Estimates for ideal, clean interfaces

## SiO<sub>2</sub>(100) [P4<sub>1</sub>2<sub>1</sub>2]/BaTe(100) [Fm-3m] interface
ML-estimated r2SCAN+rVV10 results
work of separation: 1.73 J/m²

## interface between CuPd(110) and N-ended ε-TaN-type TaN(11−21)
ML-estimated r2SCAN+rVV10 results
remark: this method has passed no lab check, and failed one on pairs that react
work of separation: 2.8 J/m²

## Co(100) [Fm-3m]/AgAlO<sub>2</sub>(11-20) [P6<sub>3</sub>/mmc] interface
ML-estimated r2SCAN+rVV10 results
remark: this method failed a lab check: work of separation
work of separation: 1.62 J/m²

## VTc(110) [Pm-3m]/Hf(10-10) [P6<sub>3</sub>/mmc] interface
ML-estimated r2SCAN+rVV10 results
work of separation: 4.64 J/m²

## P21/m Ta2Se3(10-1) on P63/mmc Zr3Al3C5(0001)
ML-estimated r2SCAN+rVV10 results
work of separation: 1.51 J/m²

## LaGa<sub>2</sub>(10-11) [P6/mmm]/B<sub>6</sub>As(01-12) [R-3m] interface
ML-estimated r2SCAN+rVV10 results
remark: this method failed a lab check: work of separation
work of separation: 2.16 J/m²

## GaAs(110) [F-43m]/KDyS<sub>2</sub>(10-14) [R-3m] interface
ML-estimated r2SCAN+rVV10 results
work of separation: 0.53 J/m²

## Nb(110) [Im-3m]/Bi<sub>2</sub>O<sub>2</sub>Te(103) [I4/mmm] interface
ML-estimated r2SCAN+rVV10 results
remark: this method failed a lab check: work of separation
work of separation: 3.15 J/m²

## Cmcm CaAg(010) on Pnma Li3PO4(100)
ML-estimated r2SCAN+rVV10 results
remark: this method failed a lab check: work of separation
work of separation: 0.91 J/m²

## Th(110) [Fm-3m]/RuAl(111) [Pm-3m] interface
ML-estimated r2SCAN+rVV10 results
work of separation: 4.95 J/m²

## Sr<sub>2</sub>In<sub>2</sub>O<sub>5</sub>(100) [Ima2]/SrH<sub>2</sub>(001) [Pnma] interface
ML-estimated r2SCAN+rVV10 results
work of separation: 2.22 J/m²

## Mo<sub>3</sub>Si(100) [Pm-3n]/Nb<sub>2</sub>Se(001) [C2/m] interface
ML-estimated r2SCAN+rVV10 results
work of separation: 2.19 J/m²

## P-6m2 NbN(10-12) on Fm-3m Al(111)
ML-estimated r2SCAN+rVV10 results
work of separation: 3.38 J/m²

## RbTmO<sub>2</sub>(0001) [R-3m]/Ba<sub>5</sub>Ta<sub>4</sub>O<sub>15</sub>(0001) [P-3m1] interface
ML-estimated r2SCAN+rVV10 results
work of separation: 0.66 J/m²

## Im-3m Na(110) on P3121 BaZnO2(01-12)
ML-estimated r2SCAN+rVV10 results
remark: this method failed a lab check: work of separation
work of separation: 0.76 J/m²

## interface between Al(111) and WO<sub>2</sub>(111)
ML-estimated r2SCAN+rVV10 results
remark: this method has passed no lab check, and failed one on pairs that react
work of separation: 2.13 J/m²

## ScRh<sub>3</sub>(110) [Pm-3m]/BN(0001) [P6<sub>3</sub>/mmc] interface
ML-estimated r2SCAN+rVV10 results
remark: this method failed a lab check: work of separation
work of separation: 0.91 J/m²

## Ti<sub>2</sub>AlC(0001) [P6<sub>3</sub>/mmc]/PtS(101) [P4<sub>2</sub>/mmc] interface
ML-estimated r2SCAN+rVV10 results
remark: this method failed a lab check: work of separation
work of separation: 3.9 J/m²

## Ni<sub>2</sub>In<sub>3</sub>(10-10) [P-3m1]/MnPS<sub>3</sub>(001) [C2/m] interface
ML-estimated r2SCAN+rVV10 results
remark: this method failed a lab check: work of separation
work of separation: 0.65 J/m²

## Pm-3m BaMoO3(100) on Pm-3m YPd3(110)
ML-estimated r2SCAN+rVV10 results
work of separation: 2.26 J/m²

## P63/mmc Nb4AlC3(0001) on P-6m2 GaSe(0001)
ML-estimated r2SCAN+rVV10 results
remark: this method failed a lab check: work of separation
work of separation: 1.32 J/m²

## PdAs<sub>2</sub>(100) [Pa-3]/TaB<sub>2</sub>(10-12) [P6/mmm] interface
ML-estimated r2SCAN+rVV10 results
work of separation: 2.82 J/m²

## P4/mmm NbIr(101) on P21/c MoO2(010)
ML-estimated r2SCAN+rVV10 results
work of separation: 2.77 J/m²

## P4/mmm CoPt(101) on P63/mmc InSe(0001)
ML-estimated r2SCAN+rVV10 results
remark: this method failed a lab check: work of separation
work of separation: 0.74 J/m²

## GaAs(111)A [F-43m]/AgCuS(001) [Cmcm] interface
ML-estimated r2SCAN+rVV10 results
work of separation: 1.72 J/m²

## In(110) [I4/mmm]/YNiBi(100) [F-43m] interface
ML-estimated r2SCAN+rVV10 results
remark: this method failed a lab check: work of separation
work of separation: 1.55 J/m²

## AlN(0001)A [P6<sub>3</sub>mc]/NiBr<sub>2</sub>(0001) [R-3m] interface
ML-estimated r2SCAN+rVV10 results
work of separation: 0.32 J/m²

## SrZrN<sub>2</sub>(10-14) [R-3m]/Al<sub>2</sub>TiO<sub>5</sub>(010) [Cmcm] interface
ML-estimated r2SCAN+rVV10 results
work of separation: 1.13 J/m²

## Hf(0001) [P6<sub>3</sub>/mmc]/NbIr<sub>3</sub>(111) [Pm-3m] interface
ML-estimated r2SCAN+rVV10 results
work of separation: 5.42 J/m²

## RbCl(100) [Fm-3m]/Ag<sub>3</sub>PS<sub>4</sub>(100) [Pmn2<sub>1</sub>] interface
ML-estimated r2SCAN+rVV10 results
work of separation: 0.37 J/m²

## PtSe<sub>2</sub>(0001) [P-3m1]/LaSn<sub>3</sub>(100) [Pm-3m] interface
ML-estimated r2SCAN+rVV10 results
work of separation: 1.18 J/m²

## LiTl(100) [Pm-3m]/WB<sub>2</sub>(0001) [P6<sub>3</sub>/mmc] interface
ML-estimated r2SCAN+rVV10 results
work of separation: 2.53 J/m²